Estimates, from a fitted model

Columns: ML-estimated highest phonon frequency [cm⁻¹]; ML-estimated average atomic volume [Å³]; ML-estimated thermal conductivity [W/(m K)]; ML-estimated fusion temperature [K]
LaGe2: 225, 23.4, 13.7, 1500
BaMnV1.4Ag2As0.6O8 (space group P-3, No. 147): 895, 13.93, 1.27, 1300
Na0.8Li0.2NiO2: 628, 9.98, 5.4, 1400
Sr0.6Zn0.4O: 600, 14.52, 2.37, 1800
Cu7Sb4Ta: 232, 16.86, 14.7, 1200
SnTe0.99Cl0.01: 41.3, 31.7, 3.68, 1100
Au3Gd: 153, 19.68, 30.7, 1600
Ca0.98Fe3.94Mn0.06Sb12.08: 256, 22.5, 1.78, 1100
CsAsCO: 1921, 27.1, 1.34, 710
BiMnSrBO6: 1167, 12.47, 1.94, 1400
CuSe0.9S0.1: 304, 18.92, 6.3, 970
VCs3O8: 914, 18.79, 0.89, 850
LiBa4Ga3As6 (space group Im-3m, No. 229): 340, 27.3, 1.22, 1400
NiS1.9Se0.1: 460, 15.60, 4.65, 1200
Ti2CdAs2Ir3O14: 883, 12.02, 2.81, 1400
HoFe3(BO3)4: 1314, 9.83, 6.1, 1500
CoTa1.99V0.01O6: 886, 11.39, 3.46, 2000
GaSeBr: 314, 28.3, 1.96, 870
AgTbK2Cl6 (space group Fm-3m, No. 225): 291, 28.7, 0.55, 840
AlLi2As3O8 (space group Fd-3m, No. 227): 900, 12.61, 2.15, 970
Zn0.94Fe0.06S: 329, 19.74, 7.5, 1700
Rh3Ho2O8: 671, 11.51, 5.7, 2000
Zn5Ba8Cl6O10: 540, 19.28, 1.45, 1300
K2Hg2O12S3: 1238, 14.30, 1.23, 770
CeAl12Pt4: 395, 16.86, 20.6, 1700
Cu2As8Se3Cl2: 307, 24.2, 1.15, 690
CrBa3O6: 914, 18.49, 1.61, 1500
Bi2Cu2CaBa2O8: 629, 15.36, 1.59, 1400
Cd3K2I8 (space group Cm, No. 8): 170, 40.1, 0.375, 630
Al2CuO6Zr: 825, 10.12, 4.24, 1900
Ni0.6566Co0.0134Se2: 276, 19.47, 9.2, 860
Ni2FeH6 (space group Fm-3m, No. 225): 1461, 5.92, 19.9, 880